Machine-learning estimates, not calculations

1. 4H-silicon carbide in P63mc, #186, interstitial chlorine atom next to a tin substitutional on carbon: ML-DFT-HSE06 association energy for Sn_C^× + Cl_i^• → (Sn_C-Cl_i)^• (> 0 is attractive) 0.36 eV
2. wurtzite AlN in P63mc, In on Al's site next to Mn on Al's site: surrogate DFT-HSE06 association energy for EF at midgap (> 0 is attractive) -0.02 eV
3. hexagonal boron nitride, zinc substitutional on boron next to an arsenic substitutional on boron: surrogate DFT-HSE06 association energy for As_B^• + Zn_B′ → (As_B-Zn_B)^× (> 0 is attractive) 1.25 eV
4. HZO (HfZrO4) in Pc, #7, hafnium self-interstitial next to a beryllium substitutional on hafnium, ordered alloy structure: ML-DFT-HSE06 association energy for neutral pair from neutral constituents (> 0 is attractive) 8.9 eV
5. alpha-tin monoxide in P4/nmm, #129, interstitial chlorine atom next to a gallium substitutional on tin: ML-predicted DFT-HSE06 association energy for Ga_Sn^× + Cl_i^• → (Ga_Sn-Cl_i)^• (> 0 is attractive) 0.54 eV
6. rutile tin dioxide, interstitial fluorine atom next to a calcium substitutional on tin: ML-predicted DFT-HSE06 association energy for Ca_Sn′ + F_i′ → (Ca_Sn-F_i)′′ (> 0 is attractive) 0.74 eV
7. bixbyite indium oxide in Ia-3, #206, sodium substitutional on indium next to a fluorine substitutional on oxygen: ML-estimated DFT-HSE06 association energy for neutral pair from neutral constituents (> 0 is attractive) 2.88 eV
8. polar orthorhombic hafnium oxide in Pca21, #29, interstitial sodium atom next to a carbon substitutional on oxygen: estimated DFT-HSE06 association energy for C_O^•••• + Na_i^• → (C_O-Na_i)^••••• (> 0 is attractive) -0.37 eV